## amorphous Mg1O0.86P0.1 on Si
ML-r2SCAN with hybrid band edges results
remark: a learned potential made the glass; this method failed a lab check
electron barrier: 1.17 eV